{"formula": "MgSc2SiO6", "sg": "P21/c", "case": "(110) surface, from the bulk band edges", "xc": "ML-DFT-r2SCAN", "VBM depth below vacuum [eV]": 6.84}